# ML estimates for materials that may not exist (not calculations)

Within ML-DFT (r2SCAN), glassy Ge29Te10Se61 (remark: a learned potential made the glass) is found to have a static dielectric constant of 9.4.

Within ML-DFT (r2SCAN), glassy 88Ta2O5–12K2O (mol%) (remark: a learned potential made the glass) is found to have a static dielectric constant of 18.1.

Within ML-DFT (r2SCAN), glassy S58Ge18Se24 (remark: a learned potential made the glass) is found to have a static dielectric constant of 5.84.

glassy Hf0.75Li0.19Sr0.06O1.51N0.096 was studied in ML-DFT (r2SCAN) (remark: a learned potential made the glass), where its static dielectric constant equals 18.0.

amorphous Si64W36 oxide was studied in ML-DFT (r2SCAN) (remark: a learned potential made the glass), where its static dielectric constant equals 5.68.

amorphous Si49C35N16 at 2.588 g/cm³ was studied in ML-DFT (r2SCAN) (remark: a learned potential made the glass), where its static dielectric constant equals 11.2.

Within ML-DFT (r2SCAN), glassy 60.1TiO2–20.3Sc2O3–19.6Y2O3 (mol%) (remark: a learned potential made the glass) is found to have a static dielectric constant of 23.4.

Within ML-DFT (r2SCAN), glassy 80HfO2–10SiO2–10BaO (mol%) (remark: a learned potential made the glass) is found to have a static dielectric constant of 16.2.